Estimates, from a fitted model

For each compound: ML-estimated characteristic Debye temperature [K]; ML-estimated formation enthalpy [eV per atom]
LaSi6V6 = 600 -0.56
LaNa0.4Te1.4In0.6 = 170 -1.33
Ag2BaI4 = 100 -1.09
PdGa2 = 250 -0.51
Sc0.8Y0.2H1.9 = 630 -0.72
Ru0.49Cr0.51O2 [P4_2/mnm] = 610 -1.60
Au0.57Pt0.43Te2 = 190 -0.16
Mo3.4Re1.6Si3 = 400 -0.38